A fitted model's guesses for possibly hypothetical materials

At the ML-r2SCAN+U+rVV10 level, Ni(SbF6)2 [P-1] shows an electron band mass of 0.77 mₑ.

According to ML-DFT-r2SCAN, Cs6KCaV2SbO8 [P63/mmc] has an electron band mass of 2.34 mₑ.

At the ML-r2SCAN+rVV10 level, In8AsP7 [Pm] shows an electron band mass of 0.078 mₑ.

According to ML-DFT-r2SCAN, SrCaBe2H8 [P-3] has an electron band mass of 0.96 mₑ.

According to ML-r2SCAN+U, Cr2Mo4O9 [P-3c1] has an electron band mass of 5.7 mₑ.

According to ML-r2SCAN+rVV10, C12H20BrN5 [P-1] has an electron band mass of 6.6 mₑ.

At the ML-DFT-r2SCAN level, NaSrAlF6 [P21/c] shows an electron band mass of 0.56 mₑ.

At the ML-HSE06 with spin-orbit coupling where it matters, over all directions level, PbHg3CdRb4Sn3O16 [P1] (carriers: electrons) shows an electron band mass of 1.26 mₑ.

According to ML-DFT-r2SCAN, Sr2CaO2Br2 [C2/m] has an electron band mass of 0.42 mₑ.

According to ML-r2SCAN+rVV10, CsYCdCl6 [P312] has an electron band mass of 0.81 mₑ.

At the ML-DFT-r2SCAN level, Ag3Nb3O6(PO4)2 [P21/c] shows an electron band mass of 2.9 mₑ.

According to ML-r2SCAN+U, Li4AsInO6 [C2] has an electron band mass of 0.50 mₑ.